Machine-learning estimates, not calculations

Within estimated r²SCAN+rVV10, a cubic YPd3 (111)/rhombohedral Bi2Te3 (0001) stack (remark: this method failed a lab check: work of separation) is found to have a work of separation of 1.3 J/m².
Within estimated r²SCAN+rVV10, F-43m ScAuSn(110) on P21/m PbTi3O7(100) is found to have a work of separation of 1 J/m².